Estimates, from a fitted model

Table. ML-estimated bulk modulus [GPa].
I3 K3 O12 W1: 29.1
Au₀.₅Pd₀.₅Te₂: 52
Ca1 O6 Si2 Sr1: 95
Mn1 O8 V3: 86
Cs1 Er1 O4 Si1: 79
B5 Eu3 O12: 148
Sm2BaAl2O7: 157
orthorhombic Cd1 Cl4 Co1 (space group Cmmm): 23.1
S1 Se2 Y2: 64
In2 Ni1 Sr1: 52
Co5Ge3: 183
cubic B12 Ir1 (space group Fm-3m): 250
Ta₀.₄₆W₀.₅₄Si: 230
Cd1 S3 Se1: 32.9
LuMn2O4: 149
K24 Pb136: 27.9
Mn₀.₅Si₀.₅N₀.₆₇: 170
Ba3 Se1: 16.6
Mg1 Ni1 O4 Se1: 92
PtF2: 106
TbNi1.2Pd0.8Al: 103
Ga3 Gd1: 71
CdH2: 28.4
HfTeAuS: 59